Estimates, from a fitted model

# ML-estimated C_44 [gigapascals]; ML-estimated volume per atom [Å³]; ML-estimated Debye temperature [K]
SnCdF4 = 14, 15.35, 231
BaPt3 = 45, 20.1, 196
cubic NbTiMo (Im-3m) = 44, 16.83, 335
Cs7Cu2Cl11 = 4.4, 33.7, 132
BaFe2Ga9 = 56, 18.15, 303
Ni2.128Co0.912Al0.88Ta0.08 = 130, 11.57, 441
Yb0.25Zr0.75 = 37, 24.8, 238
KGd2ClF10 = 16, 14.92, 248